Machine-learning estimates, not calculations

SrTiO3(110) on a RbYS2(0001) substrate by ML-r²SCAN+rVV10 => work of separation 0.27 J/m²
Fm-3m DyH2(110) on Pmmn TaNi3(010) by ML-r²SCAN+rVV10 => work of separation 2.96 J/m²
CrSb(0001) on a Gd2BiO2(101) substrate by ML-r²SCAN+rVV10 => work of separation 2.28 J/m²
Li(110) on B-ended ReB2(0001) (rhenium diboride structure) by ML-r²SCAN+rVV10 (remark: this method has passed no lab check, and failed one on pairs that react) => work of separation 2.76 J/m²
Cmcm TiSi2(001) on P4/mmm FeNi(101) by ML-r²SCAN+rVV10 => work of separation 3.73 J/m²
Li(111) on a Ba2Nb5O9(001) substrate by ML-r²SCAN+rVV10 => work of separation 1.98 J/m²
Y2BiO2(101) on a Sc5Ge3(0001) substrate by ML-r²SCAN+rVV10 => work of separation 2.16 J/m²
BaF2(111) on a Rb2Se(111) substrate by ML-r²SCAN+rVV10 => work of separation 0.19 J/m²
Pt(110) on a BaSiF6(10-10) substrate by ML-r²SCAN+rVV10 (remark: this method failed a lab check: work of separation) => work of separation 0.35 J/m²
Mo3Ga(110) on a Nb2Se3(10-1) substrate by ML-r²SCAN+rVV10 => work of separation 2.3 J/m²
Pmc21 AlGaN2(100) [wurtzite (11-20)] on R-3c Cr2O3(01-12) by ML-r²SCAN+rVV10 => work of separation 3.73 J/m²
Ti3AlC2(0001) on an YAlO3(110) substrate by ML-r²SCAN+rVV10 (remark: this method failed a lab check: work of separation) => work of separation 2.47 J/m²
ZrSi2(010) on an YbHg(110) substrate by ML-r²SCAN+rVV10 => work of separation 2.37 J/m²
CuCrO2(1-102) on a Li3TaO4(001) substrate by ML-r²SCAN+rVV10 => work of separation 1.66 J/m²
TiSi(210) on a tetragonal MoO2(001) substrate by ML-r²SCAN+rVV10 => work of separation 2.65 J/m²
PrH2(110) on a rhombohedral LaAlO3(10-14) substrate by ML-r²SCAN+rVV10 (remark: this method failed a lab check: work of separation) => work of separation 1.68 J/m²